Estimated by a model fitted to DFT

{"compound": "SiC", "space_group": "F-43m", "system": "N migration by the vacancy mechanism, 3C, on C's site, paired with a vacancy of C, charge +3", "method": "estimated HSE06", "migration barrier [eV]": 4.5}
{"compound": "monoclinic HfO2", "space_group": "P21/c", "system": "selenium hopping between interstitial positions, q=0", "method": "surrogate r2SCAN", "migration barrier [eV]": 1.99}
{"compound": "beta-Ga2O3", "space_group": "C2/m", "system": "(Zn_Ga + Se_O) complex", "method": "estimated HSE06", "binding energy (positive if they attract) (between neutral defects) [eV]": 1.07}
{"compound": "theta-Al2O3", "system": "vanadium in an interstitial position next to nickel in an interstitial position", "method": "ML-predicted HSE06", "remark": "shallow levels aren't counted", "transition level above valence band (+3/+2) [eV]": 2.54}
{"compound": "diamond-cubic Ge", "space_group": "Fd-3m", "system": "(Co_i + Mg_Ge) complex", "method": "estimated HSE06", "binding energy (positive if they attract) (Fermi level at mid-gap) [eV]": 0.82}
{"compound": "C", "space_group": "Fd-3m", "system": "(Ga_C + Au_C) complex", "method": "surrogate HSE06", "remark": "shallow levels aren't counted", "transition level above valence band (+1/0) [eV]": 0.53}